Estimated by a model fitted to DFT

With surrogate r2SCAN meta-GGA, we obtain for Br migration by the interstitial mechanism in YF3 (Pnma) (orthorhombic, charge +1) a migration barrier of 0.98 eV. Calculations on nitrogen diffusing interstitially in HfO2 (#29) (polar orthorhombic, +3 charge state) with ML-estimated r2SCAN meta-GGA yield a migration barrier of 0.94 eV. With surrogate r2SCAN meta-GGA, we obtain for Mo migration by the interstitial mechanism in C (Fd-3m) (diamond-cubic, charge +1) a migration barrier of 3.05 eV. With ML-predicted HSE06 hybrid DFT, we obtain for V_O-mediated C_O diffusion in MgO (#225) (rock-salt, +2 charge state) a migration barrier of 2.8 eV. With estimated r2SCAN meta-GGA, we obtain for silver diffusing interstitially in ZrSiO4 (#141) (zircon-type, +2 charge state) a migration barrier of 0.26 eV. With ML-predicted r2SCAN meta-GGA, we obtain for V_In-mediated Lu_In diffusion in InP (#216) (zinc-blende, -3 charge state) a migration barrier of 1.77 eV. With ML-predicted r2SCAN meta-GGA, we obtain for zirconium diffusing interstitially in GaSb (#216) (zinc-blende, +2 charge state) a migration barrier of 1.52 eV. Calculations on Be migration by the interstitial mechanism in BAs (F-43m) (zinc-blende, charge 0) with ML-r2SCAN meta-GGA yield a migration barrier of 1.06 eV. Calculations on tin diffusing interstitially in SiC (#216) (3C, neutral) with ML-r2SCAN meta-GGA yield a migration barrier of 2.28 eV. With ML-estimated r2SCAN meta-GGA, we obtain for iodine diffusing interstitially in In2O3 (#206) (bixbyite, +3 charge state) a migration barrier of 1.52 eV. Calculations on P migration by the vacancy mechanism in Au (Fm-3m) (fcc, on Au's site, paired with a vacancy of Au) with ML-r2SCAN meta-GGA yield a migration barrier of 0.29 eV. Calculations on V_F-mediated Cl_F diffusion in CaF2 (#225) (fluorite-type, +1 charge state) with surrogate r2SCAN meta-GGA yield a migration barrier of 1.9 eV. Calculations on vanadium diffusing interstitially in GeO2 (#152) (α-quartz, +3 charge state) with ML-predicted r2SCAN meta-GGA yield a migration barrier of 0.9 eV. Calculations on F migration by the interstitial mechanism in GaN (P63mc) (wurtzite, charge +1) with ML-predicted r2SCAN meta-GGA yield a migration barrier of 1.71 eV. With ML-predicted r2SCAN meta-GGA, we obtain for V_Zn-mediated Ge_Zn diffusion in ZnTe (#216) (zinc-blende, neutral) a migration barrier of 1.72 eV. With ML-estimated r2SCAN meta-GGA, we obtain for V_O-mediated S_O diffusion in Y2O3 (#206) (bixbyite, +2 charge state) a migration barrier of 1.92 eV. With ML-r2SCAN meta-GGA, we obtain for V_Ti-mediated Sb_Ti diffusion in Ti (#194) (hcp) a migration barrier of 0.73 eV. With ML-HSE06 hybrid DFT, we obtain for tungsten diffusing interstitially in ZnS (#216) (zinc-blende, neutral) a migration barrier of 1.32 eV. Calculations on cobalt diffusing interstitially in Ge (#227) (diamond-cubic, neutral) with surrogate r2SCAN meta-GGA yield a migration barrier of 0.14 eV. With ML-estimated HSE06 hybrid DFT, we obtain for sulfur diffusing interstitially in AlLaO3 (#167) (rhombohedral, neutral) a migration barrier of 1.22 eV. With ML-predicted r2SCAN meta-GGA, we obtain for V_O-mediated P_O diffusion in SiO2 (#154) (α-quartz, +1 charge state) a migration barrier of 3.9 eV. Calculations on hafnium diffusing interstitially in Sc2O3 (#206) (bixbyite, +2 charge state) with surrogate r2SCAN meta-GGA yield a migration barrier of 2.2 eV. With ML-r2SCAN meta-GGA, we obtain for W migration by the interstitial mechanism in MoS2 (P63/mmc) (bulk 2H, charge +3) a migration barrier of 1.45 eV. With ML-predicted r2SCAN meta-GGA, we obtain for V_O-mediated C_O diffusion in ZrO2 (#137) (tetragonal, neutral) a migration barrier of 1.53 eV. With estimated r2SCAN meta-GGA, we obtain for nitrogen diffusing interstitially in Al2O3 (#167) (corundum, -1 charge state) a migration barrier of 1.77 eV. With ML-HSE06 hybrid DFT, we obtain for Co migration by the interstitial mechanism in SiGe (F-43m) (ordered zinc-blende, charge +1) a migration barrier of 0.62 eV. With estimated HSE06 hybrid DFT, we obtain for tantalum diffusing interstitially in Si (#227) (diamond-cubic, -1 charge state) a migration barrier of 2.33 eV. With surrogate r2SCAN meta-GGA, we obtain for arsenic diffusing interstitially in Cu2O (#224) (cuprite, +5 charge state) a migration barrier of 1.28 eV. With estimated r2SCAN meta-GGA, we obtain for Mg migration by the vacancy mechanism in Ag (Fm-3m) (fcc, on Ag's site, paired with a vacancy of Ag) a migration barrier of 0.58 eV. With surrogate r2SCAN meta-GGA, we obtain for germanium diffusing interstitially in Si2N2O (#36) (orthorhombic, -2 charge state) a migration barrier of 1.03 eV. With ML-estimated HSE06 hybrid DFT, we obtain for V_Y-mediated Hf_Y diffusion in YOF (#166) (rhombohedral, -2 charge state) a migration barrier of 3.28 eV. With ML-predicted HSE06 hybrid DFT, we obtain for potassium diffusing interstitially in BN (#194) (hexagonal, +1 charge state) a migration barrier of 0.35 eV.